Estimates for ideal, clean interfaces

{"formula": "tetragonal FeNi(101) on cubic BaS(100)", "xc": "ML-estimated r2SCAN+rVV10", "remark": "this method failed a lab check: work of separation", "work of interfacial separation [J m⁻²]": 1.09}
{"formula": "Nb(110)–CuAl2-type W2B(101) interface", "xc": "ML-estimated r2SCAN+rVV10", "remark": "this method has passed no lab check, and failed one on pairs that react", "work of separation (WoS) [J m⁻²]": 5.41}
{"formula": "cubic MgAg(100) on α-Ta(110)", "xc": "ML-estimated r2SCAN+rVV10", "work of interfacial separation [J m⁻²]": 2.8}
{"formula": "orthorhombic V3B4(110) on rhombohedral Bi2Te3(0001)", "xc": "ML-estimated r2SCAN+rVV10", "remark": "this method failed a lab check: work of separation", "work of interfacial separation [J m⁻²]": 1.15}
{"formula": "rhombohedral Bi2Se3(0001) on orthorhombic FeP2(001)", "xc": "ML-estimated r2SCAN+rVV10", "work of interfacial separation [J m⁻²]": 0.83}
{"formula": "Fddd TiSi2(001) on Pm-3m MgAg(111)", "xc": "ML-estimated r2SCAN+rVV10", "work of interfacial separation [J m⁻²]": 2.17}
{"formula": "P63/mmc C(0001) on I4/mcm Hf2Si(101)", "xc": "ML-estimated r2SCAN+rVV10", "work of interfacial separation [J m⁻²]": 0.96}
{"formula": "Pnma PtSi(011) on Pnma IrGe(001)", "xc": "ML-estimated r2SCAN+rVV10", "work of interfacial separation [J m⁻²]": 3.39}
{"formula": "P63/mcm Ti5Si3(0001) on P-3m1 Ti2O(0001)", "xc": "ML-estimated r2SCAN+rVV10", "work of interfacial separation [J m⁻²]": 4.34}
{"formula": "TiSi2(111) (Fddd) on tetragonal CuAl2(101)", "xc": "ML-estimated r2SCAN+rVV10", "work of interfacial separation [J m⁻²]": 2.66}
{"formula": "P63/mcm Sc5Si3(10-10) on P6/mmm LaZn5(10-10)", "xc": "ML-estimated r2SCAN+rVV10", "work of interfacial separation [J m⁻²]": 2.6}
{"formula": "Fd-3m YNi2(110) on P21/m ZrTe3(001)", "xc": "ML-estimated r2SCAN+rVV10", "work of interfacial separation [J m⁻²]": 2.08}
{"formula": "Sb(0001)–rock salt-type HfN(110) interface", "xc": "ML-estimated r2SCAN+rVV10", "remark": "this method has passed no lab check, and failed one on pairs that react", "work of separation (WoS) [J m⁻²]": 1.55}
{"formula": "Pm-3m ThRh3(111) on I4/mmm RbAgO(101)", "xc": "ML-estimated r2SCAN+rVV10", "remark": "this method failed a lab check: work of separation", "work of interfacial separation [J m⁻²]": 1.54}
{"formula": "Re(0001)–HfO2(100) (polar orthorhombic hafnia type) interface", "xc": "ML-estimated r2SCAN+rVV10", "remark": "this method failed a lab check: a work of adhesion's change between two substrates", "work of separation (WoS) [J m⁻²]": 1.67}
{"formula": "tetragonal Ta2B(001) on cubic Ge(110)", "xc": "ML-estimated r2SCAN+rVV10", "remark": "this method failed a lab check: work of separation", "work of interfacial separation [J m⁻²]": 3.42}
{"formula": "hexagonal Be(0001) on 413 MAX phase AlTi4N3(0001)", "xc": "ML-estimated r2SCAN+rVV10", "work of interfacial separation [J m⁻²]": 4.63}
{"formula": "Mo(110) on WSi-ended W5Si3(110) (W5Si3 structure)", "xc": "ML-estimated r2SCAN+rVV10", "remark": "this method has passed no lab check, and failed one on pairs that react", "work of separation (WoS) [J m⁻²]": 4.93}
{"formula": "AuCu3-type TmIn3(110) on NiAs-type RhTe(10-10)", "xc": "ML-estimated r2SCAN+rVV10", "work of interfacial separation [J m⁻²]": 1.68}
{"formula": "C40 TaGe2(10-11) on fcc Rh(111)", "xc": "ML-estimated r2SCAN+rVV10", "work of interfacial separation [J m⁻²]": 3.93}
{"formula": "cubic FeNi3(100) on orthorhombic SrNbO3(010)", "xc": "ML-estimated r2SCAN+rVV10", "work of interfacial separation [J m⁻²]": 3.03}
{"formula": "R3m NiS(11-20) on I4/mmm TiAl3(112)", "xc": "ML-estimated r2SCAN+rVV10", "work of interfacial separation [J m⁻²]": 2.49}
{"formula": "rutile IrO2(100) on rhombohedral RbLaO2(10-14)", "xc": "ML-estimated r2SCAN+rVV10", "remark": "this method failed a lab check: work of separation", "work of interfacial separation [J m⁻²]": 1.09}
{"formula": "orthorhombic Zr3AlN(010) on rhombohedral LaAlO3(11-20)", "xc": "ML-estimated r2SCAN+rVV10", "remark": "this method failed a lab check: work of separation", "work of interfacial separation [J m⁻²]": 2.31}